# Predictions of a model fitted to DFT for known or invented materials (not first-principles results)

When an isolated Cr solute atom in rhombohedral Sb (antimony) (R-3m) is calculated with ML-r²SCAN+rVV10, the heat of solution from its element is 1.01 eV.